ML-r²SCAN predicts that the interface between TiPt<sub>8</sub> and 4H-SiC(0001) has an interfacial energy of 0.06 J/m². ML-r²SCAN gives La in hcp Co at 600 K an intergranular segregation free energy of -1.81 eV. ML-r2SCAN+rVV10 predicts that F-43m CdS(110) on an I4/mmm In(110) substrate (remark: this method failed a lab check) has an ideal work of separation (W<sub>sep</sub>) of 0.76 J/m². ML-r²SCAN gives Pt<sub>3</sub>Ta on a-HfSiO<sub>4</sub> (remark: a learned potential made the glass) an unrelaxed work of separation of 1.09 J/m². ML-r2SCAN+rVV10 gives AcNa<sub>9</sub>S<sub>12</sub>Si<sub>4</sub> (021) (C2) (from the bulk band edges) a VBM depth below vacuum of 4.92 eV. ML-r2SCAN+D3 predicts that amorphous germanium-silicon-arsenic-selenium (15 at.% Ge, 18 at.% Si, 18 at.% As and 49 at.% Se) (remark: a learned potential made the glass) has a ΔE<sub>form</sub> of -0.20 eV atom⁻¹. ML-r2SCAN+rVV10 with HSE06 band edges predicts that Pm-3m TbMg(100) on Immm Na<sub>2</sub>PtO<sub>2</sub>(001) (remark: this method failed a lab check; 4f levels left out) has an n-type Schottky barrier height of 0.79 eV. ML-r²SCAN gives FO<sub>26</sub>Ta<sub>9</sub>Y<sub>3</sub> (P2<sub>1</sub>/m) a predicted band gap E<sub>g</sub> of 0.00 eV. ML-r2SCAN with hybrid band edges predicts that GaN with an a-La<sub>0.5</sub>Si<sub>0.5</sub>O<sub>0.7</sub>N<sub>0.7</sub> overlayer (remark: a learned potential made the glass; this method failed a lab check) has an electron barrier from the semiconductor into the insulator of 1.59 eV. ML-r²SCAN gives KO<sub>2</sub>Sc (R-3m) a modulus of rigidity of 70 GPa. ML-r2SCAN with HSE06's shift gives amorphous Zr-Sn-Nb-O (cation ratio Zr:Sn:Nb = 54:25:21) (remark: a learned potential made the glass; this method failed a lab check) a predicted Tauc-plot optical bandgap of 4.25 eV. ML-r²SCAN gives Pr2NiSn2Pt (I4/mmm) a modulus of rigidity of 40.3 GPa. ML-r2SCAN+rVV10 gives monolayer WS2 on TiS2 an unrelaxed work of separation W<sub>sep</sub> of 0.28 J/m². ML-r²SCAN predicts that Hf6Mg8Al4Au5 (Amm2) has an electron-phonon resistivity at 300 K of 53 micro-ohm cm. ML-r²SCAN predicts that O<sub>21</sub>Sr<sub>7</sub>Ta<sub>4</sub>Ti<sub>2</sub> (R-3m) (calculated at 300 K) has a lattice contribution to thermal conductivity in the isotopically pure limit of 2.85 W/m-K. ML-r2SCAN with HSE06 band edges gives the interface between Nb<sub>3</sub>Os and Si(110), with S segregation (remark: this method failed a lab check) an n-type Schottky barrier height of 0.37 eV. ML-r2SCAN+rVV10 gives CsNiTe (R3m) a predicted band gap E<sub>g</sub> of 0.00 eV. ML-r²SCAN gives the lanthanum–gold anti-site defect pair in Au<sub>6</sub>In<sub>2</sub>La (Immm) (charge: 0) a swap energy ΔE<sub>swap</sub> for two nearby atoms of 2.13 eV. ML-r²SCAN gives CuTi<sub>5</sub>Zn<sub>4</sub> (111) (P4/mmm) an E<sub>vac</sub> − E<sub>F</sub> of 3.97 eV. ML-r2SCAN+rVV10 gives CaSTeZn (11-20) (R3m) a surface energy of 0.50 J/m². ML-r²SCAN gives Ni4Au (Immm) a modulus of rigidity of 71 GPa. ML-HSE gives a C atom occupying an O lattice site in Mg<sub>3</sub>O<sub>5</sub>Ru (Pmma) (remark: further charges may be stable) a transition level ε(0/−) measured from the VBM of 1.36 eV. ML-r2SCAN+rVV10 with HSE06 band edges predicts that a S-on-W antisite defect in S<sub>3</sub>SeW<sub>2</sub> (P3m1) (remark: further charges may be stable) has a transition level ε(0/−) measured from the VBM of 0.91 eV. ML-r2SCAN with HSE06's shift gives amorphous Al/Zr-doped Ta<sub>2</sub>O<sub>5</sub> (13 cation % Al and 9 cation % Zr) (remark: a learned potential made the glass; this method failed a lab check) a predicted Tauc-plot optical bandgap of 4.74 eV. ML-r2SCAN+rVV10 predicts that Pnma Sb<sub>2</sub>S<sub>3</sub>(100) on an I4/mcm Ba<sub>3</sub>TiS<sub>5</sub>(001) substrate (remark: this method failed a lab check) has an ideal work of separation (W<sub>sep</sub>) of 0.58 J/m². an ML model of a learned potential predicts that amorphous gallium-arsenic-selenium (29 at.% Ga, 27 at.% As and 44 at.% Se) has a density of 4.57 g/cm^3. ML-r²SCAN predicts that the interface between Ni<sub>2</sub>In<sub>3</sub> and ZnSe(110) has an interfacial energy of 0.85 J/m². ML-r²SCAN gives Sr5(PO4)3Br (P63/m) a static dielectric constant of 9.5. ML-r²SCAN gives Pt<sub>3</sub>Sr<sub>2</sub> (R-3m) a predicted band gap E<sub>g</sub> of 0.00 eV. ML-r2SCAN+rVV10 gives Pm-3m K<sub>3</sub>OI(100) on an I4/mmm Ba<sub>2</sub>SnO<sub>4</sub>(001) substrate (remark: this method failed a lab check) an ideal work of separation (W<sub>sep</sub>) of 0.88 J/m². ML-r2SCAN+rVV10 with HSE06 band edges gives the Cmcm CaPtO<sub>3</sub>(110)/Pm-3m SrSnO<sub>3</sub>(110) interface a hole barrier from the film into the substrate of 1.43 eV. ML-r²SCAN gives Hf<sub>16</sub>In<sub>3</sub>Mn<sub>3</sub>N<sub>20</sub> (C2/m) an electron-phonon resistivity at 300 K of 80 micro-ohm cm.